Machine-learning estimates for real and hypothetical materials:

## amorphous Se75Sn25 oxide
ML-r2SCAN results
remark: a learned potential made the glass
static k value: 9.5

## AgPd2O4 [Fd-3m], (111) surface
ML-r2SCAN results
surface energy per unit area: 0.97 J m-2

## 4H-SiC/a-CaO interface
ML-r2SCAN with hybrid band edges results
remark: a learned potential made the glass; this method failed a lab check
conduction band offset (barrier for electrons): -0.60 eV

## Si0.4Mg0.31Al0.16Ti0.13Ox glass
an ML model of a learned potential results
volumetric mass density: 2.72 g cm⁻³

## Hf3Zr11Sn2O31 [I41/a]
ML-r2SCAN results
electron band mass: 3.2 m₀

## Zr6FeAl2 on 4H-SiC(000-1)
ML-r2SCAN results
interfacial energy: 1.13 J m-2

## UFe2Ge2 [I4/mmm]
ML-r2SCAN results
remark: without LO-TO splitting
highest-frequency Γ mode without LO–TO splitting: 258 1/cm

## Ba12SiMo9Se23 [P312]
ML-r2SCAN+rVV10 results
bulk modulus B: 47.9 GPa

## RuAl(110) on top of Zr-ended SrZrO3(010)
ML-r2SCAN+rVV10 with HSE06 band edges results
n-type barrier height: 2.04 eV

## MgTlBr3 [Pnma]
ML-r2SCAN results
ε_elec from r2SCAN: 4.15

## film of Fm-3m ScSe(100) on P-31m CaSb2O6(11-20)
ML-r2SCAN+rVV10 with HSE06 band edges results
remark: this method failed a lab check
n-type barrier height: 0.51 eV

## Ca8HfGe3Pd4O24 [P1]
ML-r2SCAN results
remark: without LO-TO splitting
highest-frequency Γ mode without LO–TO splitting: 749 1/cm

## Mg4Al2B4TeO12 [I-43m]
ML-r2SCAN results
bulk modulus B: 146 GPa

## ZrSiTe contact to monolayer MoS2
ML-r2SCAN+rVV10 results
work per unit area to rigidly separate the interface: 0.29 J m-2

## Ga4CuNi2Au4 [Pm]
ML-r2SCAN results
bare plasma frequency ωpl: 5.39 eV

## SbNbO5 [P4/n]
ML-HSE06 results
clamped-ion dielectric permittivity ε(∞): 4.12

## SrAgO2(O2) [P-1], (1-10) surface, from the bulk band edges
ML-r2SCAN results
VBM depth below vacuum: 5.35 eV

## BaZr4O9 [P2], neutral O-site vacancy, O-rich
ML-r2SCAN results
formation enthalpy: 6.27 eV

## copper thiogallate [I-42d], copper–gallium anti-site defect pair, charge: 0
ML-r2SCAN results
antisite pair formation energy (nearby sites): 1.23 eV

## Li2SnGe9Se6 [Cmcm]
ML-r2SCANh results
E_form: -0.40 eV atom⁻¹

## Ba6S5 [C2/m], neutral S vacancy, S-rich
ML-r2SCAN+rVV10 results
formation enthalpy: 5.36 eV

## Sr3ScGa2Bi3O12 [P21/c]
ML-r2SCAN results
ε_elec from r2SCAN: 4.37

## AcTiO3 [Pnma], O_i migration, ion charge: -2, path: the easiest
ML-r2SCAN+U on a learned potential's paths results
migration barrier Em: 0.25 eV

## ScTaS4 [R32]
ML-HSE06 results
estimated band gap: 1.17 eV

## P41212 MgAs4(100) on Pbam PbZrO3(001)
ML-r2SCAN+rVV10 with HSE06 band edges results
valence band offset (MgAs4 relative to PbZrO3): 1.90 eV

## I4/mmm Gd2BiO2(101) on Fm-3m MgS(100)
ML-r2SCAN+rVV10 with HSE06 band edges results
remark: this method failed a lab check; 4f levels left out
n-type barrier height: 1.29 eV

## Hf2Zr6Tc6C11 [P4/mmm]
ML-r2SCAN+rVV10 results
E_form: -0.66 eV atom⁻¹

## Cs3CeTl6Se6 [P21]
ML-r2SCAN results
remark: without LO-TO splitting
highest-frequency Γ mode without LO–TO splitting: 169 1/cm

## Ca2GeN [Cmcm], germanium–calcium anti-site defect pair, charge: 0
ML-r2SCAN results
antisite pair formation energy (nearby sites): 3.40 eV

## monolayer SnS on TiTe2
ML-r2SCAN+rVV10 with HSE06 band edges results
remark: this method failed a lab check
n-type barrier height: 1.72 eV

## amorphous Ga56Sn27In17 oxide
ML-r2SCAN+rVV10 results
remark: a learned potential made the glass
formation energy per atom: -1.89 eV atom⁻¹

## Cu7Mo12Ir7 [I4/mmm]
ML-r2SCAN results
remark: without LO-TO splitting
highest-frequency Γ mode without LO–TO splitting: 286 1/cm